Values estimated by a neural network for possibly hypothetical materials

monoclinic Zn₃Co₃Ni₂Ge₄ (Pm)
functional: ML-DFT-r2SCAN
resistivity times mean free path along worst axis: 43.2 ×10⁻¹⁶ Ω m²

orthorhombic B₃CrAl₄ (Pmmm)
functional: ML-DFT-r2SCAN
resistivity times mean free path along worst axis: 77 ×10⁻¹⁶ Ω m²

hexagonal AgPd₁₅ (P6̄m2)
functional: ML-DFT-r2SCAN
resistivity times mean free path along worst axis: 9.9 ×10⁻¹⁶ Ω m²

tetragonal Pa₂IrGa₈ (P4/mmm)
functional: ML-DFT-r2SCAN
resistivity times mean free path along worst axis: 36.7 ×10⁻¹⁶ Ω m²

orthorhombic YW₂N₆ (Immm)
functional: ML-DFT-r2SCAN
resistivity times mean free path along worst axis: 66 ×10⁻¹⁶ Ω m²

tetragonal Sc₂FeIn (P4/mmm)
functional: ML-DFT-r2SCAN
resistivity times mean free path along worst axis: 23.4 ×10⁻¹⁶ Ω m²

tetragonal SrAg₂Rh₉ (I4₁/amd)
functional: ML-DFT-r2SCAN
resistivity times mean free path along worst axis: 17.3 ×10⁻¹⁶ Ω m²

Zr3ScPt2Sn3 (P-62m)
functional: ML-DFT-r2SCAN
resistivity times mean free path along worst axis: 45.9 ×10⁻¹⁶ Ω m²

tetragonal Mg₂ZrO (P4/mmm)
functional: ML-DFT-r2SCAN
resistivity times mean free path along worst axis: 23.7 ×10⁻¹⁶ Ω m²

tetragonal Ca₂Pt₄InSi₃ (P4̄2m)
functional: ML-DFT-r2SCAN
resistivity times mean free path along worst axis: 31.7 ×10⁻¹⁶ Ω m²

Ti3Au3Ge2Si (P-62m)
functional: ML-DFT-r2SCAN
resistivity times mean free path along worst axis: 45.7 ×10⁻¹⁶ Ω m²

monoclinic Tl₃InS₂ (C2/m)
functional: ML-r2SCAN+rVV10
resistivity times mean free path along worst axis: 152 ×10⁻¹⁶ Ω m²